a-Ge14Sb25Se51Si10
functional: ML-r²SCAN+D3
remark: a learned potential made the glass
formation energy: -0.17 eV/atom

a-Ga0.89Sr0.06Sc0.05O1.47
functional: ML-DFT (r2SCAN)
remark: a learned potential made the glass
formation energy: -2.35 eV/atom